Approximate values from a learned model (not calculations)

According to ML-HSE06 hybrid DFT, a (11-1)-oriented Mg2IAs surface (space group Cm) (from the bulk band edges) has an ionization energy of 5.72 eV.

At the ML-r²SCAN+U level, a (010)-oriented CdLa2MoO6 surface (space group P2_1/c) (from the bulk band edges) shows an ionization energy of 4.42 eV.

According to ML-HSE06 hybrid DFT, a (010)-oriented BaTb2O4 surface (space group Cmcm) (from the bulk band edges) (remark: 4f levels left out) has an ionization energy of 5.24 eV.

According to ML-r2SCAN meta-GGA, a (411)-oriented Ba4Sn3O10 surface (space group I4/mmm) (from the bulk band edges) has an ionization energy of 4.77 eV.